A fitted model's guesses for real and hypothetical materials (not simulated directly).

When LuYAl2O6 (Ibca) is calculated with ML-PBE0 (remark: without LO-TO splitting), the highest phonon wavenumber at q = 0 (without LO–TO splitting) is 808 cm-1.

When non-crystalline Mg17.2Hf12.1Ti9.8O60.9 is calculated with ML-r2SCAN+rVV10 (remark: a learned potential made the glass), the Young's modulus E is 133 GPa.

When SrGa2GeH4 (I-4) is calculated with ML-HSE06 hybrid DFT, the predicted Eg is 1.7 eV.

We ran an ML model of a dielectric-dependent hybrid+SOC on PbZr0.25Sn0.75O3/BaHf0.75Ti0.25O3 on BaSnO3(001) (remark: this method failed a lab check) and found that its electron barrier from PbZr0.25Sn0.75O3 into BaHf0.75Ti0.25O3 is 0.2 eV.